SrPd(BiO3)2 (C2/c) by ML-DFT-r2SCAN (remark: without LO-TO splitting) -> highest optical phonon frequency at Γ 621 cm-1
Sr24Ni35Ru5 (Imma) by ML-DFT-r2SCAN (remark: without LO-TO splitting) -> highest optical phonon frequency at Γ 303 cm-1
CaVSiO4F (C2/c) by ML-r2SCAN+U (remark: without LO-TO splitting) -> highest optical phonon frequency at Γ 981 cm-1
NbVO5 (P21/c) by ML-DFT-r2SCAN (remark: without LO-TO splitting) -> highest optical phonon frequency at Γ 1052 cm-1
LaBiCu2O2Se2 (P4mm) by ML-DFT-r2SCAN (remark: without LO-TO splitting) -> highest optical phonon frequency at Γ 430 cm-1
AcSiS3 (P21/c) by ML-r2SCANh (remark: without LO-TO splitting) -> highest optical phonon frequency at Γ 601 cm-1
Tc5Sn3 (I4/mcm) by ML-DFT-r2SCAN (remark: without LO-TO splitting) -> highest optical phonon frequency at Γ 282 cm-1
GdTa7O19 (P-6c2) by ML-DFT-r2SCAN (remark: without LO-TO splitting) -> highest optical phonon frequency at Γ 962 cm-1